formula	space group	case	method	ΔEf [eV]
TiMn2Fe	Immm, No. 71	neutral missing titanium atom, Ti-rich conditions	ML-r2SCAN meta-GGA	2.9